* CuScZn2 (Cmcm): ML-r2SCAN imaginary dielectric function ε2(633 nm) 18
* La5SiSn3 (P63/mcm): ML-r2SCAN imaginary dielectric function ε2(633 nm) 17
* CoNbNi (Amm2): ML-r2SCAN imaginary dielectric function ε2(633 nm) 33
* BaHfIn2Pd2 (P-6m2): ML-r2SCAN imaginary dielectric function ε2(633 nm) 14
* CuFeZn2 (R-3m): ML-r2SCAN imaginary dielectric function ε2(633 nm) 20
* Hf4Zn3 (P6/mmm): ML-r2SCAN imaginary dielectric function ε2(633 nm) 21
* Sn4Mg3In (R-3m): ML-r2SCAN imaginary dielectric function ε2(633 nm) 20
* GaPPt2Y (P4/nmm): ML-r2SCAN imaginary dielectric function ε2(633 nm) 11
* BaPtAgGa2 (P4/nmm): ML-r2SCAN+rVV10 imaginary dielectric function ε2(633 nm) 15
* Ga3MgSm (Cmcm): ML-r2SCAN imaginary dielectric function ε2(633 nm) 21
* Pt4Ir3 (R3): ML-r2SCAN imaginary dielectric function ε2(633 nm) 30
* LaPt2Ti2 (I4/mmm): ML-r2SCAN imaginary dielectric function ε2(633 nm) 20
* BiSi4Sr2Zn3 (P-4m2): ML-r2SCAN imaginary dielectric function ε2(633 nm) 22
* La4Zn5P (Pmmn): ML-r2SCAN imaginary dielectric function ε2(633 nm) 17
* Ta2V4W5 (P-1): ML-r2SCAN imaginary dielectric function ε2(633 nm) 24
* Ta5Co4O (P4/mmm): ML-r2SCAN imaginary dielectric function ε2(633 nm) 23
* Mg7U7Ni14Sn8 (Pmmn): ML-r2SCAN imaginary dielectric function ε2(633 nm) 21
* NbTaTc2V3Zn3 (Fm-3m): ML-r2SCAN imaginary dielectric function ε2(633 nm) 32
* BaIn2GaSn (Imm2): ML-r2SCAN imaginary dielectric function ε2(633 nm) 26
* Hf4BiGeSe2 (P-6m2): ML-r2SCAN imaginary dielectric function ε2(633 nm) 16
* Ag2Ni7 (Cmmm): ML-r2SCAN imaginary dielectric function ε2(633 nm) 17
* Cr3In2Tc8B4Ru (Immm): ML-r2SCAN imaginary dielectric function ε2(633 nm) 30
* LaGdCo2Sn2C (Cm): ML-r2SCAN imaginary dielectric function ε2(633 nm) 17
* Y3Au2Al7 (Cmmm): ML-r2SCAN imaginary dielectric function ε2(633 nm) 21
* In2MgSr8 (Immm): ML-r2SCAN imaginary dielectric function ε2(633 nm) 12
* AlMn3Rh8Zn4 (Fm-3m): ML-r2SCAN imaginary dielectric function ε2(633 nm) 20
* FeCu4Ga (C2/m): ML-r2SCAN imaginary dielectric function ε2(633 nm) 20
* Au5Al3 (Cmmm): ML-r2SCAN imaginary dielectric function ε2(633 nm) 21
* AuNi2Sc3 (P4/mmm): ML-r2SCAN imaginary dielectric function ε2(633 nm) 6
* AgGaLa (Imm2): ML-r2SCAN imaginary dielectric function ε2(633 nm) 21
* Fe4Mo (I4/m): ML-r2SCAN imaginary dielectric function ε2(633 nm) 26
* CoCuO2 (Pmmm): ML-r2SCAN+U imaginary dielectric function ε2(633 nm) 4